These calculated values have been blurred a little, so none is exact

1. β-Si3N4, +1 state of Cr atom at an interstitial site, unpaired electrons: 5: approximate HSE06 migration enthalpy (along [0 0 1]) 0.33 eV
2. SnO, interstitial C atom in the -2 charge state, tetragonal: approximate r2SCAN (remark: In r2SCAN a form with the displaced host atom further from the guest, or the host further rearranged, lies up to 0.8 eV below the lowest compact form) hopping barrier for long-range diffusion (within the (0 0 1) plane) 1.8 eV
3. anatase TiO2, Fe_int, q = +3, unpaired electrons: 5: approximate r2SCAN migration barrier (in all three dimensions) 0.47 eV
4. YF3 (space group Pnma), Pt_int in the +2 charge state, orthorhombic: approximate HSE06 activation energy for migration (along [0 1 0]) 1.36 eV
5. polar orthorhombic HfO2, Cr_i with charge +3, unpaired electrons: 3: approximate r2SCAN migration energy (along [0 0 1]) 3.38 eV
6. TaN, Ga_Ta-V_Ta pair, WC-type: approximate r2SCAN activation energy for migration (within the (0 0 1) plane) 3.02 eV
7. La2O3, Co on interstitial sites, q = 0, hexagonal, unpaired electrons: 1: approximate r2SCAN migration barrier (within the (0 0 1) plane) 0.91 eV
8. bulk hexagonal BN, Au_i [-1]: approximate r2SCAN migration energy (within the (0 0 1) plane) 0.41 eV
9. hafnon, HfSiO4, C_O + V_O complex with charge 0: approximate HSE06 (remark: In r2SCAN a form with the empty site further from the guest, or the host further rearranged, lies up to 0.8 eV below the lowest compact form) diffusion barrier (along [1 0 0]) 1.58 eV
10. InGaAs2 (space group P-4m2), C in interstitial configuration in charge state +2, ordered zinc-blende: approximate HSE06 migration barrier (within the (0 0 1) plane) 0.91 eV
11. boron arsenide (space group F-43m), vanadium interstitial migration, zinc-blende, neutral charge state, unpaired electrons: 1: approximate DFT (r2SCAN) (remark: If the spin changes on the way, to 3 unpaired electrons, the barrier in r2SCAN could be as low as 2.75 eV; If the spin changes on the way, to 3 unpaired electrons, the barrier in HSE06 could be as low as 2.60 eV) migration energy (Em) for three-dimensional transport 3.09 eV
12. wurtzite ZnO, +5 state of interstitial Ta atoms: approximate HSE06 (remark: In r2SCAN a form with the displaced host atom further from the guest, or the host further rearranged, lies up to 0.8 eV below the lowest compact form) activation energy for migration (within the (0 0 1) plane) 0.86 eV
13. Ge (space group Fd-3m), vanadium migration by the interstitial mechanism, diamond-cubic, charge +2, unpaired electrons: 3: approximate r²SCAN migration barrier (in all three dimensions) 0.95 eV
14. GaP (space group F-43m), As migration by the vacancy mechanism, zinc-blende, on P's site, paired with a vacancy of P, charge -1: approximate r2SCAN migration energy (in all three dimensions) 2.39 eV
15. Co (space group P63/mmc), N migration by the interstitial mechanism, hcp: approximate r2SCAN kinetic barrier to long-range diffusion (within the (0 0 1) plane) 1.24 eV
16. rhombohedral LaAlO3, Ar atom at an interstitial site, q = 0: approximate HSE06 rate-limiting migration barrier (in all three dimensions) 1.73 eV